Cu4V3Al4Ta in I4mm, tetragonal / ML-r2SCAN / formation energy -0.22 eV per atom
InAuMg2S4 in I-42m, tetragonal / ML-r2SCAN / formation energy -1.03 eV per atom
Sn7Ga14Cd7DyP29 in C2/m, monoclinic / ML-PBEsol / formation energy -0.26 eV per atom
Ca2Pd2InGa3 in Cm / ML-r2SCAN / formation energy -0.69 eV per atom
W3Ni4Al9UMg in Pmm2, orthorhombic / ML-r²SCAN+rVV10 / formation energy -0.33 eV per atom
Mn3Si9Se18S2O4 in Imm2, orthorhombic / ML-r²SCAN+rVV10 / formation energy -0.93 eV per atom
Mg2Ta8C7 in I4132 / ML-r2SCAN / formation energy -0.56 eV per atom
TiGa7Ag8O16 in R-3m, rhombohedral / ML-HSE06 / formation energy -1.37 eV per atom
TlBa6Lu2Ta3O18 in C2/m / ML-r2SCAN / formation energy -3.21 eV per atom
Rh2Si3Ag in P2/m, monoclinic / ML-r2SCAN / formation energy -0.44 eV per atom
C7H8AuCuN2 in P-1, triclinic / ML-r²SCAN+rVV10 / formation energy 0.04 eV per atom
NiBa6Rb2 in Fm-3m, cubic / ML-r²SCAN+rVV10 / formation energy 0.05 eV per atom